Surrogate-model predictions

H_{i}-Ni_{i} in cubic MgO (#225) was studied in surrogate HSE06 (remark: shallow levels aren't counted), where its trap level E_t − E_v (+/−) equals 4.99 eV. B_{Si}-Cl_{Si} in diamond cubic Si (#227) was studied in ML-predicted HSE06 (remark: shallow levels aren't counted), where its trap depth E_c − E_t (2+/+) equals 0.53 eV. Y_{Zn}-O_{i} in monoclinic ZnGaInO4 (#10) (alloy with ordered site occupancy) was studied in ML-HSE06, where its pair binding energy (positive if bound) for neutral pair from neutral constituents equals 0.64 eV. Within estimated HSE06, a Te substitutional neighboring a vanadium substitutional in diamond-cubic Ge (#227) is found to have a pair binding energy (positive if bound) for Te_{Ge} (q = +2) + vanadium_{Ge} (q = -1) ⇌ (Te_{Ge}–vanadium_{Ge}) (q = +1) of 1.18 eV. Within ML-estimated HSE06, Cr_{i}-K_{i} in β-Si3N4 is found to have a pair binding energy (positive if bound) for Cr_{i} (q = +2) + K_{i} (q = +1) ⇌ (Cr_{i}–K_{i}) (q = +3) of -0.91 eV. Ca on In's site next to interstitial In in bixbyite In2O3 (Ia-3) was studied in ML-predicted HSE06, where its pair binding energy (positive if bound) for neutral pair from neutral constituents equals 3.98 eV. Na on Ga's site next to Zn on Ga's site in wurtzite GaN (P63mc) was studied in ML-predicted HSE06, where its pair binding energy (positive if bound) for Na_{Ga} (q = 0) + Zn_{Ga} (q = -1) ⇌ (Na_{Ga}–Zn_{Ga}) (q = -1) equals 0.36 eV. Within ML-estimated HSE06, N on Al's site next to Si on N's site in wurtzite AlN (P63mc) is found to have a pair binding energy (positive if bound) for N_{Al} (q = +1) + Si_{N} (q = +1) ⇌ (N_{Al}–Si_{N}) (q = +2) of 3.95 eV. Within ML-predicted HSE06, F_{O}-Cl_{i} in tetragonal TiSrO3 (#140) (remark: shallow levels aren't counted) is found to have a trap level E_t − E_v (+/0) of 2.47 eV. Within ML-estimated HSE06, Mo_{Ga}-Ti_{Ga} in β-Ga2O3 (remark: shallow levels aren't counted) is found to have a trap level E_t − E_v (2+/+) of 2.76 eV. Within ML-predicted HSE06, diffusion of interstitial Br in trigonal La2O3 (#164) (hexagonal, q=-1) is found to have a migration barrier of 0.86 eV. Within ML-HSE06, Si_{N}-Co_{i} in cubic BN is found to have a pair binding energy (positive if bound) for Si_{N} (q = 0) + Co_{i} (q = +2) ⇌ (Si_{N}–Co_{i}) (q = +2) of 1.81 eV. Within ML-HSE06, Ga_{Al}-I_{O} in α-Al2O3 (remark: shallow levels aren't counted) is found to have a trap level E_t − E_v (3+/2+) of 0.51 eV. Within estimated HSE06, Va_{Zr}-N_{i} in monoclinic ZrO2 (#14) (remark: shallow levels aren't counted) is found to have a trap level E_t − E_v (5−/6−) of 4.49 eV. Within ML-predicted HSE06, Fe_{Si}-Lu_{Si} in α-quartz SiO2 (#154) is found to have a pair binding energy (positive if bound) for Fe_{Si} (q = 0) + Lu_{Si} (q = 0) ⇌ (Fe_{Si}–Lu_{Si}) (q = 0) of 0.98 eV. Cl_{P}-O_{P} in zinc-blende InP was studied in ML-estimated HSE06, where its pair binding energy (positive if bound) for Cl_{P} (q = 0) + O_{P} (q = 0) ⇌ (Cl_{P}–O_{P}) (q = 0) equals 0.52 eV.